Estimates, from a fitted model

The ML-estimated melting point exhibited by CsFeO₂ is 1700 K. The ML-estimated volume per atom exhibited by Sm₂Zr₃Mo₉O₃₆ is 15.88 Å³ per atom. The ML-estimated band gap exhibited by Mg₂Ge₀.₄₅Si₀.₅₅ is 0.75 electron volts. The ML-estimated incompressibility exhibited by Ba₂Mg₅Te₄SeS₂ is 45.2 GPa. The ML-estimated Hill shear modulus exhibited by Nd₃Bi₅O₁₂ is 36.7 GPa. The ML-estimated enthalpy of formation from the elements exhibited by RbReS₄ is -0.71 eV/atom. The ML-estimated Debye characteristic temperature exhibited by Ga2Ni (space group Fm-3m) is 321 K. The ML-estimated band gap exhibited by Gd₂₀Mo₁₂Br₄O₆₃ is 2.0 electron volts. The ML-estimated band gap exhibited by TlP₃As₂Se₈ is 2.1 electron volts. The ML-estimated enthalpy of formation from the elements exhibited by Ca₂O is -2.27 eV/atom. The ML-estimated C_12 exhibited by tetragonal K₀.₈₈Ti₁.₁₂Fe₂.₈₈O₈ (space group I4/m) is 78 GPa. The ML-estimated band gap exhibited by Eu3AlAs3 is 0.70 electron volts.